| Formula | Space group | Theory | Drude plasma energy ħΩ_p [eV] |
|---|---|---|---|
| Al16 Hf6 Ni7 | R3c | ML-r2SCAN | 2.13 |